Crystal	Symmetry	Method	Estimated band gap [eV]
lead sulfide (PbS2)	Pnnm	ML-HSE06	1.0
cesium gallium aluminum telluride (Cs2GaAlTe4)	C2/c	ML-HSE06	2.2
calcium zirconium oxide (CaZrO3)	Pnma	ML-HSE06	5.6
La2Fe4Mo3O18	P-1	ML-HSE06	3.6
cesium sodium sulfide (Cs3NaS2)	P21/m	ML-HSE06	3.1
Rb2HgSe2	C2/m	ML-HSE06	2.7
Zn2OHSCl	R-3m	ML-HSE06+D3	3.6
Cd3Zn2Al5Rb5P10	P-1	an ML model of an optimally tuned hybrid with spin-orbit coupling	2.4